ML-r2SCAN, quasi-harmonic to first order gives MgSiN2 (I4_1md) a r²SCAN orientation-averaged coefficient of linear thermal expansion at 300 K of 3 10⁻⁶/K.

ML-r2SCAN+rVV10 predicts that non-crystalline Ag–Te–Se (3 at.% Ag, 43 at.% Te and 54 at.% Se) (remark: a learned potential made the glass) has a volumetric mass density of 5.2 g/cm^3.